| Compound | Symmetry | Case | Method | Remark | Result |
|---|---|---|---|---|---|
| bcc Pt | - | dilute limit of In doping | ML-r²SCAN | - | E_sol relative to the pure solute element -1.69 eV |
| natisite-type Li₂TiGeO₅ | - | (001) surface | ML-r²SCAN | - | VBM depth below vacuum 5.48 eV |
| Mn | I-43m | dilute Hf solute | ML-r²SCAN | - | E_sol relative to the pure solute element -0.24 eV |
| 48.3Al₂O₃-21.2Ta₂O₅-30.5TiO₂ glass (mol%) | - | - | ML-HSE06 | a learned potential made the glass | estimated band gap including tail states 4.50 eV |